According to ML-HSE06, a B substitutional on Si in triclinic Al2SiO5 (space group No. 2) (remark: further charges may be stable) has a (0/-) acceptor level above the valence band of 1.56 eV.
At the ML-HSE06 level, Sn on N's site in C4H6AgN3 (space group I-42d) (remark: further charges may be stable) shows a (0/-) acceptor level above the valence band of 2.24 eV.
At the ML-HSE06 level, a N substitutional on S in tetragonal PdPt2S3 (space group No. 131) (remark: further charges may be stable) shows a (0/-) acceptor level above the valence band of 0.42 eV.
At the ML-r²SCAN with HSE06 band edges level, Ga vacancy in YGaTeS (space group P21/c) (remark: further charges may be stable) shows a (0/-) acceptor level above the valence band of 0.02 eV.
At the ML-r²SCAN with HSE06 band edges level, Cl on O's site in Bi2W6O21 (space group P-1) (remark: further charges may be stable) shows a (0/-) acceptor level above the valence band of 3.38 eV.
At the ML-HSE06 level, a Hf monovacancy in orthorhombic AlHfF7 (space group No. 62) (remark: further charges may be stable) shows a (0/-) acceptor level above the valence band of 2.66 eV.
At the ML-HSE06 level, the Be self-interstitial in cubic BeGeN2 (space group No. 227) (remark: further charges may be stable) shows a (0/-) acceptor level above the valence band of 3.67 eV.
According to ML-DD-RSH-CAM, a Ga substitutional on P in tetragonal ZnP2 (space group No. 96) (remark: further charges may be stable) has a (0/-) acceptor level above the valence band of 1.18 eV.
According to ML-r²SCAN with HSE06 band edges, a Mg substitutional on Ga in hexagonal AgGaO2 (space group No. 173) (remark: further charges may be stable) has a (0/-) acceptor level above the valence band of 0.72 eV.
At the ML-HSE06 level, an Ag monovacancy in orthorhombic Na2Ga5Ag3O10 (space group No. 58) (remark: further charges may be stable) shows a (0/-) acceptor level above the valence band of 0.35 eV.
At the ML-HSE06 level, Si on P's site in GaAlP2 (space group Pna21) (remark: further charges may be stable) shows a (0/-) acceptor level above the valence band of 0.47 eV.
According to ML-r²SCAN+rVV10 with HSE06 band edges, a Zn monovacancy in orthorhombic SrZnAl2S5 (space group No. 21) (remark: further charges may be stable) has a (0/-) acceptor level above the valence band of 1.22 eV.
At the ML-HSE06 level, a Mg monovacancy in rhombohedral MgZnBe4N4 (space group No. 160) (remark: further charges may be stable) shows a (0/-) acceptor level above the valence band of 0.31 eV.
At the ML-DD-RSH-CAM level, antisite As on the Al sublattice in rhombohedral Zn3Al3As5 (space group No. 167) (remark: further charges may be stable) shows a (0/-) acceptor level above the valence band of 1.24 eV.
At the ML-HSE06 level, a S substitutional on F in tetragonal AgAuF4 (space group No. 140) (remark: further charges may be stable) shows a (0/-) acceptor level above the valence band of 1.82 eV.
At the ML-HSE06 level, an As substitutional on Se in tetragonal CuMg2GaSe4 (space group No. 121) (remark: further charges may be stable) shows a (0/-) acceptor level above the valence band of 1.02 eV.
At the ML-HSE06 level, a Si substitutional on As in monoclinic Ca6Bi2AsP (space group No. 14) (remark: further charges may be stable) shows a (0/-) acceptor level above the valence band of 0.61 eV.
According to ML-r²SCAN with HSE06 band edges, a Ti substitutional on Nb in tetragonal LaNbO4 (remark: further charges may be stable) has a (0/-) acceptor level above the valence band of 1.20 eV.
According to ML-DD-RSH-CAM, a S monovacancy in hexagonal WMoTe2S2 (space group No. 187) (remark: further charges may be stable) has a (0/-) acceptor level above the valence band of 0.68 eV.
At the ML-r²SCAN+rVV10 with HSE06 band edges level, a Si substitutional on B in monoclinic Rb3BAs2 (space group No. 15) (remark: further charges may be stable) shows a (0/-) acceptor level above the valence band of 1.25 eV.
At the ML-r²SCAN+rVV10 with HSE06 band edges level, C on N's site in NO(AsO4) (space group P4/n) (remark: further charges may be stable) shows a (0/-) acceptor level above the valence band of 2.17 eV.
At the ML-HSE06 level, a N substitutional on O in rhombohedral BaAl2O(BO3)2 (space group No. 155) (remark: further charges may be stable) shows a (0/-) acceptor level above the valence band of 3.11 eV.
According to ML-r²SCAN+rVV10 with HSE06 band edges, H vacancy in WH4Y(Zr2O4)(SO4)·H2O (space group P21/c) (remark: further charges may be stable) has a (0/-) acceptor level above the valence band of 1.13 eV.
According to ML-HSE06, a Li substitutional on Ca in monoclinic CaAgScS3 (space group No. 11) (remark: further charges may be stable) has a (0/-) acceptor level above the valence band of 0.03 eV.